Estimated by a model fitted to DFT

Within estimated HSE06, the Li_Zn-Si_O pair in B4 ZnO (remark: shallow levels aren't counted) is found to have a thermodynamic charge transition level (+4/+3) from the valence band of 0.65 eV. Fe on Al's site next to interstitial Li in θ-Al2O3 was studied in ML-HSE06 (remark: shallow levels aren't counted), where its charge transition level (+1/0) below the conduction band minimum equals 3.53 eV.